monoclinic Mg₄Ta₂O₉ in P2₁/c, #14, Mg–Ta antisite pair, charge: 0; ML-DFT (r2SCAN); ΔE for site exchange of a nearby atom pair 1.53 eV
Cs3KI2BrCl in P2/m; ML-r2SCAN+rVV10; mh* 4.4 m_0
stack of two HfZrS₆ monolayers; ML-r2SCAN+rVV10 (remark: this method failed a lab check); work of separation 0.325 J/m²
tetragonal LaCo₂Ga₂B in P4/n, #85; ML-DFT (r2SCAN); direction-averaged coefficient of linear thermal expansion (CLTE) at room temperature 10.3 ppm/°C
monoclinic YWO₄ in P2/c, #13; ML-r2SCAN+U; formation energy -2.97 eV/atom
TiO2-terminated BaTiO₃(001) (cubic perovskite structure) covered by Pd(001); ML-r2SCAN+rVV10 with HSE06 band edges; φBn 0.46 eV
rhombohedral Sr₆Os₂ON₆ in R3̄, #148, (112̄6) surface; ML-DFT (r2SCAN); electron work function 2.39 eV
YOF(0001) (rhombohedral oxyfluoride structure) covered by Re(0001); ML-r2SCAN+rVV10 with HSE06 band edges; φBn 2.97 eV